* tin in silver at 400 K: ML-r²SCAN Gibbs free energy of grain boundary segregation -0.2 eV
* amorphous InGeAsSe (atomic ratio In:Ge:As:Se = 18:21:25:36): ML-r²SCAN with HSE06's shift (remark: a learned potential made the glass; this method failed a lab check) estimated Tauc band gap 0.7 eV
* Sc3HfAs4 (space group Cmmm): ML-r²SCAN estimated VBM–CBM gap 0.0 eV
* K2ZnI4 (space group P21/m): ML-r²SCAN+rVV10 electron band mass 0.5 m0
* Au3Ir in contact with SiO2: ML-r²SCAN (remark: a learned potential made the glass) work of separation W_sep without relaxation 0.1 J/m^2
* Hf0.6N0.4O2.2/monolayer MoS2 insulator-semiconductor interface: ML-r²SCAN with hybrid band edges (remark: a learned potential made the glass; this method failed a lab check) conduction-edge offset (insulator minus the semiconductor) 1.4 eV
* barium indium gallium sulfide Ba2InGaS5 (space group Cmc2_1), (100) facet: ML-r²SCAN+rVV10 surface energy σ 0.8 J/m^2
* hafnium thorium nickel hydride Hf7ThNi9H23 (space group R-3c): ML-r²SCAN modulus of rigidity 63 GPa
* potassium cerium bismuth telluride K2CeBiTe4 (space group P2/m): ML-r²SCAN+rVV10 effective mass of a hole (m*h) 17 m0
* rhenium ruthenium carbide Re3RuC2 (space group Pmn2_1), (210) facet: ML-r²SCAN adsorption energy E_ads of N at the r2SCAN level -1.7 eV
* gadolinium aluminum oxide GdAl22O34 (space group P-1): ML-r²SCAN electron band mass 1.3 m0
* orthorhombic perovskite sodium magnesium trifluoride: ML-r²SCAN mean κ_lat at 300 K with no phonon–isotope scattering (r2SCAN phonon BTE) 4 W/m·K
* Sn0.125Ge0.875/Ge0.1875Si0.8125 interface grown on Ge(110): ML-HSE06+SOC (remark: this method failed a lab check) conduction band lineup (second layer measured from the first layer) -0.2 eV
* SrSi6Sb8 (space group Imm2), (110) facet, from the bulk band edges: ML-r²SCAN valence band maximum below the vacuum level 4.6 eV
* amorphous Sr54Ta46 oxide: ML-r²SCAN with HSE06's shift (remark: a learned potential made the glass; this method failed a lab check) estimated Tauc band gap 5.2 eV
* zinc beryllium selenide Zn2BeSe3 (space group Cmc2_1): ML-HSE06 clamped-ion dielectric permittivity ε(∞) 5.9
* Ni2B on top of Si(110): ML-r²SCAN areal energy density of the interface 0.3 J/m^2
* monolayer WSSe (S side down)/Os(0001): ML-r²SCAN+rVV10 ideal work of separation (unrelaxed) 1.4 J/m^2
* ZnCd3Te4 (space group P63): ML-HSEsol low-frequency dielectric constant 10
* Ta2Si on top of GaP(110): ML-r²SCAN with HSE06 band edges (remark: this method failed a lab check) n-type SBH 1.1 eV
* FeCo(110) on a MnF2(110) substrate: ML-r²SCAN+rVV10 with HSE06 band edges (remark: this method failed a lab check) n-type SBH 2.6 eV
* B14H14CdN6O3S2 (space group C2/c): ML-r²SCAN+rVV10 bulk modulus 21 GPa
* Al0.4375Ga0.5625N/In0.0625Al0.1875Ga0.75N on GaN(10−10): ML-HSE06+SOC (remark: this method failed a lab check) valence band lineup (first layer measured from the second layer) -0.2 eV
* InSe(0001) [P6_3/mmc]/CuGaS2(101): ML-r²SCAN+rVV10 (remark: this method failed a lab check) work of separation 0.2 J/m^2
* β-Ga1.25Al0.75O3/β-AlGaO3 interface grown on β-Al1.25In0.25Ga0.5O3(−201): an ML model of a dielectric-dependent hybrid+SOC (remark: this method failed a lab check) conduction band lineup (second layer measured from the first layer) 0.3 eV
* KCuO2(110)/LaOF(100) heterointerface, coincidence cell 2: ML-r²SCAN+rVV10 with HSE06 band edges valence band lineup (film measured from the substrate) -0.1 eV
* SrMnO3 (strontium manganese trioxide) (space group Pnma), (100) facet, from the bulk band edges: ML-r²SCAN+U valence band maximum below the vacuum level 6.6 eV
* strontium titanium oxide Sr6Ti3O2 (space group I4/mmm), (103) facet: ML-r²SCAN surface energy σ 0.6 J/m^2
* Ta2In3Al (space group P63/mmc): ML-r²SCAN estimated VBM–CBM gap 0.0 eV
* Ag2Ga2SeTe3 (space group C2): ML-r²SCAN low-frequency dielectric constant 12
* CdGaAlGeAs4 (space group P-42_1m): ML-r²SCANh estimated VBM–CBM gap 1.1 eV
* bilayer MnSiSe3: ML-r²SCAN+rVV10 (remark: this method failed a lab check) work of separation 0.26 J/m^2